Predictions of a model fitted to DFT for known or invented materials (not first-principles results).

- AsH$_2$O$_3$RbSe (Cm): ML-r²SCAN energy separation ΔE to the next valence band 0.033 eV